At the ML-r2SCAN+rVV10 level, monolayer HfS2 on As(01-12) shows an unrelaxed work of adhesion of 0.34 J/m2.
At the ML-r2SCAN+rVV10 level, MgF$_{2}$(101) with a Mg(0001) overlayer (remark: this method failed a lab check) shows a work of separation of 0.50 J/m2.
At the ML-HSEsol level, Ga$_{2}$Ge$_{2}$O$_{7}$ (C2/m, No. 12) shows a predicted E$_{g}$ of 4.66 eV.
According to ML-r2SCAN, Sc$_{3}$Cu$_{3}$P$_{2}$S$_{8}$ (P1, No. 1) has a high-frequency dielectric constant of 8.8.
At the ML model of a dielectric-dependent hybrid + spin-orbit coupling level, the interface of β-Al$_{1.25}$In$_{0.5}$Ga$_{0.25}$O$_{3}$ with β-(Al$_{0.625}$Ga$_{0.375}$)$_{2}$O$_{3}$ on β-AlGaO$_{3}$(010) (remark: this method failed a lab check) shows a conduction band offset of β-Al$_{1.25}$Ga$_{0.75}$O$_{3}$ with respect to β-Al$_{1.25}$In$_{0.5}$Ga$_{0.25}$O$_{3}$ of 1.07 eV.
According to ML-r2SCAN, H and N on each other's sites in C$_{9}$H$_{9}$N$_{3}$O$_{5}$ (R3, No. 146) (charge: 0) has a formation energy of a close antisite pair of 1.00 eV.
According to ML-r2SCAN+rVV10, GaTa$_{3}$N$_{6}$ (Ia$\bar{3}$, No. 206) has a formation energy of -1.02 eV/atom.
According to ML-r2SCAN, Sr$_{24}$NbP$_{15}$O$_{64}$ (Cm, No. 8) has a formation energy of -3.09 eV/atom.